Estimates, from a fitted model

# ML-estimated band gap [eV]
SrNaAlS$_{3}$ | 4.2
orthorhombic Ba$_{0.17}$Tb$_{0.83}$MnO$_{3}$ (space group Pnma) | 1.4
Zn$_{0.85}$Ga$_{0.15}$P$_{0.06}$S$_{0.94}$ | 3.1
K2SrSb2S6 | 2.1
rhombohedral RbTe$_{2}$Bi (space group R$\bar{3}$m) | 0.61
PbBiO$_{2}$Br$_{0.2}$Cl$_{0.8}$ | 2.5
LiMg$_{0.5}$Sr$_{0.5}$Sb | 1.1
Y2CuMnO6 | 1.5
K0.4Rb1.6Ta4O11 | 3.9
Yb$_{1.8}$Sc$_{0.2}$O$_{3}$ | 4.8
CsSc(SO$_{3}$)$_{2}$ | 5.5
B$_{0.9}$Mg$_{0.1}$ | 1.7
Sn$_{0.6}$In$_{0.4}$Bi$_{2}$Te$_{4}$ | 0.25
GaYSe$_{3}$ | 2.0
NaAuS$_{2}$ | 1.6
Ca4N2S0.96Se0.04 | 2.2
Ba$_{2}$GeSb$_{3.6}$As$_{0.4}$S$_{10}$ | 2.1
Sr4HfN4 | 1.7
Sm$_{0.8}$Eu$_{1.2}$O$_{3}$ | 3.9
Lu$_{0.47}$Tb$_{0.53}$VS$_{4}$ | 1.5
PrMn$_{0.99}$Mg$_{0.01}$O$_{3}$ | 1.2
CdSbTe$_{2}$Br | 1.4
orthorhombic calcium erbium sulfide (CaEr$_{2}$S$_{4}$) (space group Pnma) | 3.0
Co2Se3 | 0.32